Machine-learning estimates, not calculations

[ML-HSE06] monoclinic ZrO2 [P21/c], nearest-neighbour pair of an interstitial C atom and the F interstitial (remark: shallow levels aren't counted): ε(+1/0) above the valence band maximum = 3.03 eV